# Predictions of a model fitted to DFT for known or invented materials

formula; space group; system; method; remark; result
amorphous tantalum zirconium titanium aluminum oxide (Ta0.38Zr0.26Ti0.2Al0.16O2.11); -; -; ML-r²SCAN+rVV10; a learned potential made the glass; ⟨CN_cation⟩ 5.72
tetragonal Bi2OS2(001)/tetragonal La2O2Te(102), coincidence cell 2; -; -; ML-r²SCAN+rVV10; -; interface dipole 0.96 eV
SrCrAsO6; P312; for T = 300 K; ML-r²SCAN+U; -; phonon frequency at which cumulative κ_lat reaches 90% of the total 194 cm^-1
LiZn2InTe4; Cmcm; -; ML-r²SCAN+D4; -; total magnetic moment per atom 0.000 μB per atom